Q: What does ML-r2SCAN on a learned potential's paths give for V(Se) migration in cubic LaSe in No. 225 (path: the easiest)?
A: The E_mig is 2.06 eV.

Q: What does ML-DFT-r2SCAN give for monoclinic Sc6GeSe2O3 in No. 12?
A: The plasma frequency ωp is 2.71 eV.

Task: estimate the ML-DFT-r2SCAN result for the rhombohedral Ti3Rh2(01-12) surface in No. 167.
Answer: r²SCAN ΔE_ads(H) -1.00 eV

Q: What does ML-r2SCAN+U+rVV10 give for monoclinic TlCrI6 in No. 5?
A: The predicted band-gap energy is 0.60 eV.

Q: What does ML-r2SCAN+rVV10 give for orthorhombic HfSnSe3 in No. 62?
A: The mh* is 0.70 m_e.

Q: What does ML-DFT-r2SCAN give for Zr5Cu4Au in P4/mmm?
A: The B0 is 129 GPa.

Q: What does ML-DFT-r2SCAN give for the (001) surface of Hf2Al in I4/mmm?
A: The surface energy σ is 1.90 J m⁻².

Q: What does ML-DFT-r2SCAN give for monoclinic KNi3Te6 in No. 12?
A: The B0 is 25.9 GPa.